# Approximate values from a learned model for possibly hypothetical materials

With ML-r2SCAN with HSE06 band edges, we obtain for CdTe (001) with a ZrIr2 overlayer (remark: this method failed a lab check) a Schottky barrier height for electrons of 0.50 eV.
With ML-r2SCAN with hybrid band edges, we obtain for Mg2Ho2O5 on top of WSe2 monolayer (remark: a learned potential made the glass; this method failed a lab check; 4f levels left out) a conduction band lineup (Mg2Ho2O5 measured from WSe2) of 2.48 eV.
Calculations on Mn3Cr2Os6C [P-3m1] with ML-r²SCAN yield a B_0 of 263 GPa.
Calculations on Na2RbPSe4 [P-42_1c] with ML-r2SCAN+rVV10 yield a m_h* of 1.60 m0.
Calculations on U3Ge6Ir6Ru2 [P4/nmm] with ML-r2SCAN, quasi-harmonic to first order yield an α_V/3 at 300 K (r2SCAN) of 8.3 10⁻⁶/K.
Calculations on Ca15Sc7W7N27 (calcium scandium tungsten nitride) [P2_1] with ML-r²SCAN yield a static dielectric constant κ of 22.4.
Calculations on Be7Bi8P7 (beryllium bismuth phosphide) [Cmmm] with ML-PBEsol+SOC yield a resistivity ρ at 300 K of 35.7 μΩ·cm.
Calculations on the (0001) surface plane of Tc2LiC (technetium lithium carbide) [P6_3/mmc] with ML-r²SCAN yield an E_surf of 1.25 J/m2.
With ML-r2SCAN+rVV10, we obtain for Th35GePb21 [Cc] a predicted energy band gap of 0.00 eV.
Calculations on Sr2TeO5 [C2/c] with ML-r²SCAN yield a high-frequency dielectric constant ε_∞ of 3.43.
With ML-r2SCAN+rVV10, we obtain for the (0 1 2) surface plane of TlInO2 (thallium indium oxide) [Pmmn] an E_vac − E_VBM of 5.01 eV.
With ML-r2SCAN+rVV10 with HSE06 band edges, we obtain for Pm-3m ScRh3(100) on R-3m KSmS2(10-14) (remark: this method failed a lab check; 4f levels left out) a Schottky barrier height for electrons of 0.69 eV.